Estimated by a model fitted to DFT

ML-estimated r2SCAN+rVV10 gives Cmmm Nb5B6(010) on P21/c Ag2SiS3(001) (remark: this method failed a lab check: work of separation) a work of separation of 2.1 J/m². ML-estimated r2SCAN+rVV10 gives WP2(021) on top of Ti(0001) a work of separation of 4.6 J/m². ML-estimated r2SCAN+rVV10 gives α-W(100) on top of Zr2Ni(101) a work of separation of 5.2 J/m². ML-estimated r2SCAN+rVV10 gives hexagonal C(0001) on top of TmNiSb(100) (remark: this method failed a lab check: work of separation) a work of separation of 0.7 J/m². ML-estimated r2SCAN+rVV10 predicts that LaPd3(111) on top of Ti3Al(20-21) has a work of separation of 3.2 J/m². ML-estimated r2SCAN+rVV10 gives Pm-3m Sr3SnO(100) on Pm-3m VTc(111) a work of separation of 2.4 J/m². ML-estimated r2SCAN+rVV10 predicts that TmIn3(100) on top of TiSi(210) has a work of separation of 2 J/m². ML-estimated r2SCAN+rVV10 gives W5Si3(100) on top of CoSi(100) a work of separation of 3 J/m². ML-estimated r2SCAN+rVV10 gives NiGe(111) covered by Au(111) (remark: this method has passed no lab check, and failed one on pairs that react) a work of separation of 2.2 J/m². ML-estimated r2SCAN+rVV10 gives CuAlS2(101) on top of GdScO3(001) a work of separation of 1.7 J/m². ML-estimated r2SCAN+rVV10 gives Li3Sb(111) on top of Sr3P2O8(0001) a work of separation of 0.9 J/m². ML-estimated r2SCAN+rVV10 gives TiSi2(010) (Fddd) on top of CaMg2Bi2(10-11) (remark: this method failed a lab check: work of separation) a work of separation of 1.1 J/m². ML-estimated r2SCAN+rVV10 gives YPt3(100) on top of MgPd(110) a work of separation of 3.3 J/m². ML-estimated r2SCAN+rVV10 gives Pnma Ni2Ge(100) on I-42m Cu2ZnGeS4(001) (remark: this method failed a lab check: work of separation) a work of separation of 1.6 J/m². ML-estimated r2SCAN+rVV10 predicts that Pt2Si3(0001) on top of Al4C3(0001) (remark: this method failed a lab check: work of separation) has a work of separation of 1.6 J/m². ML-estimated r2SCAN+rVV10 gives Ti5Al2C3(0001) on top of SiGe(110) (remark: this method failed a lab check: work of separation) a work of separation of 3.8 J/m². ML-estimated r2SCAN+rVV10 predicts that Fe3Al(100) on top of PbZrO3(001) (remark: this method failed a lab check: work of separation) has a work of separation of 2.3 J/m². ML-estimated r2SCAN+rVV10 predicts that Pd3Sn(111) on top of AlPO4(0001) (remark: this method failed a lab check: work of separation) has a work of separation of 1.2 J/m². ML-estimated r2SCAN+rVV10 predicts that ZrGe(010) on top of RuIn3(001) (remark: this method failed a lab check: work of separation) has a work of separation of 1.9 J/m². ML-estimated r2SCAN+rVV10 predicts that Ti3AlC2(0001) on top of rhombohedral InSe(0001) (remark: this method failed a lab check: work of separation) has a work of separation of 2.3 J/m². ML-estimated r2SCAN+rVV10 predicts that TiAl(101) on PdSi(111) (MnP structure) (remark: this method has passed no lab check, and failed one on pairs that react) has a work of separation of 3 J/m². ML-estimated r2SCAN+rVV10 predicts that Pnma TiB(001) on Pm-3m MgPd(110) has a work of separation of 2.8 J/m². ML-estimated r2SCAN+rVV10 gives IrGe4(0001) on top of TiC(100) a work of separation of 2.1 J/m². ML-estimated r2SCAN+rVV10 gives AlTi4N3(0001) on top of PtCoO2(0001) a work of separation of 7.9 J/m².